Estimates, from a fitted model

For each compound: ML-estimated band gap [eV]; ML-estimated bulk modulus [GPa]; ML-estimated linear thermal expansion coefficient [10⁻⁶ K⁻¹]; ML-estimated temperature of fusion [kelvin]
Mo2Eu2La6Br6O15 | 2.40 82 11 1649
Na0.99Li0.01ScSe2O6 | 5.48 40.4 21 1098
W3Mg2O8 | 1.66 169 6.5 1761
PrAsS | 1.03 85 12 1881
Ba0.1La0.9FeO3 | 2.28 164 10 1988
As0.85N0.15 | 0.88 34.9 17 721
B2C24H26O2S2 | 2.63 8.7 30 436
Cd0.95Zn0.05SiP2 [I-42d, No. 122] | 2.24 87 5.3 1388
Cs2NaTl3InBr9 | 3.07 13.2 35 668
Li6YFeTe5O18 | 2.70 77 14 1123
AlRbGe3Se8 | 2.28 23.1 15 938
HgCr2Sb2P2S14 | 1.40 25.2 14 910
CuIn0.86Al0.14Se2 | 1.15 57 9 1231
Pr6N3ClO4 [Pnma, No. 62] | 2.35 99 10 1867
NdRb2P3Se9 | 2.20 20.1 22 968
AgSrPO4 | 4.23 80 13 1356
Na3SBr | 3.46 25.0 32 1122
Li6SnH6Au2N4 | 2.46 30.2 22 745
La4Cr0.7Se2.3O4 | 1.86 92 11 2053
CuNaBaS3 | 1.33 40.3 20 1085
CuS3Se | 1.71 28.4 18 598
Rb0.16Cs0.84PbI3 | 1.86 11.6 34 733
Ti2Tl2O7 | 2.59 192 9 1450
Bi5Ag2Cs3S10 | 1.15 37.0 19 1067